Q: What does ML-DFT-r2SCAN give for KNa₃Hg₂Ge₂S₈ (Pmc2₁)?
A: The ε(0) is 10.5.

Task: estimate the ML-r²SCAN and r²SCAN+rVV10 result for CuCd₂GaS₄ (I4̄2m).
Answer: ε(0) 9.5

Task: estimate the ML-DFT-r2SCAN result for ZrMnIrSi (F4̄3m).
Answer: ε(0) 55.2

Task: estimate the ML-r²SCAN and HSE06 result for RbNpNbO₆ (Imma).
Answer: ε(0) 32.9

Q: What does ML-r²SCAN+U+rVV10 and HSE06 give for Sr₃SnO₅ (I4/mcm)?
A: The ε(0) is 18.7.

Task: estimate the ML-PBE0 result for SrCaAl₄O₈ (Imm2).
Answer: ε(0) 10.9

Q: What does ML-r²SCAN and r²SCAN+rVV10 give for ScZnIn₂TeIrS₆ (P1)?
A: The ε(0) is 12.4.

Q: What does ML-r²SCAN+U and HSE06 give for AlGeVO₆ (P4₂nm)?
A: The ε(0) is 30.5.